Neither calculated nor measured, every value below is a machine-learned model's estimate of what the named method would find. Some random noise has been added.

In this work, the segregation energy for In substituting for Si located at the Si(111)/Zr2Si boundary (remark: an idealized interface) at the ML-predicted r2SCAN level is -1.5 eV.
For a single Zn interstitial at the interface of ZrAg on Si(001) (remark: an idealized interface), the ML-predicted r2SCAN segregation energy per atom (most stable interface position minus a position inside the semiconductor) is -3.26 eV.
ML-predicted r2SCAN interface segregation energy (lowest-energy interface site minus semiconductor bulk site) for HfNi2Si2 (relaxed from COD 1539240) on Si(001) with substitutional Zn on the Si site at the interface (remark: an idealized interface): -1.67 eV.
In the ML-predicted r2SCAN description of a single Na interstitial at the interface between Ti5Sn3 and Si(001) (remark: an idealized interface), the segregation energy (dopant energy at the best interface site minus that inside the semiconductor) is about -1.18 eV.
